crystal, symmetry, system, theory, remark, result
Y3RuSb4, Pmc21, "Ru_Sb–Sb_Ru double antisite, charge: 0", ML-r2SCAN meta-GGA, -, formation energy of a pair of neighbouring anti-site defects 2.5 eV
amorphous SiO2-Ta2O5 (molar ratio 71.8:28.2), -, -, ML-HSE06 hybrid DFT, a learned potential made the glass, predicted bandgap energy with band tails included 5.1 eV